The following values are all machine-learning estimates of the named functional's results, rather than calculations or measurements. Some random noise has been added.

In this work, the segregation energy (energy change on moving the dopant from inside the semiconductor to its most stable interface site) for Sn occupying one Ge site at the Ge(001) face beneath a layer of HfRh (remark: an idealized interface) at the ML-estimated r2SCAN level is about -0.31 eV.
Within the ML-estimated r2SCAN approximation, the interfacial segregation energy for an interstitial Co atom located at the Si(111)/Pt2Ga3 (relaxed from COD 7221119) boundary (remark: an idealized interface) takes the value -1.7 eV.
For a single Co interstitial at the interface of Si(110) with an overlayer of HfZn2 (remark: an idealized interface), the segregation energy per dopant atom expected from ML-estimated r2SCAN is -2.58 eV.
Entry for an extra Cr atom between lattice sites in the interfacial region of amorphous SiO2/SiGe3(001) (remark: an idealized interface; a learned potential made the glass): ML-estimated r2SCAN solute segregation energy (energy with the dopant at its preferred interface site less that with it in the semiconductor) = -2.00 eV.
Note that the ML-estimated r2SCAN segregation energy (minimum dopant energy over interface sites minus its energy within the semiconductor) for the Hf_i defect at the Si(110) face beneath a layer of NiB (remark: an idealized interface) is -3.44 eV.
Note that the ML-estimated r2SCAN interface segregation energy (lowest-energy interface site minus semiconductor bulk site) for the Mn interstitial located at the Si(001)/amorphous CaO boundary (remark: an idealized interface; a learned potential made the glass) is 0.15 eV.
The ML-estimated r2SCAN segregation energy (dopant energy at the best interface site minus that inside the semiconductor) for an extra F atom between lattice sites at the junction of NbSi2 and SiGe(001) (remark: an idealized interface) is -1.2 eV.
The ML-estimated r2SCAN value of the bulk-to-interface transfer energy (dopant energy at the best interface site minus that in the semiconductor) for an interface between Zr and Si(111) containing the F interstitial (remark: an idealized interface) is -2.6 eV.
Density functional theory with ML-estimated r2SCAN puts the dopant segregation energy (best interface site relative to the semiconductor interior, negative if the interface is preferred) for a substitutional Sn atom at the plane of contact between Hf2Cu and Si(001) (remark: an idealized interface) at -0.4 eV.
